# Output of a DFT surrogate for materials that may not exist (not calculations)

* Hf1 Mo1 O5 (No. 129): ML-r2SCAN+rVV10 (remark: without LO-TO splitting) highest zone-center phonon frequency 1002 cm⁻¹